Values estimated by a neural network for real and hypothetical materials (not first-principles results)

Within ML-HSE06, AlGaMgGeP4 in P2_1 is found to have a formation energy from the elements of -0.5 eV per atom.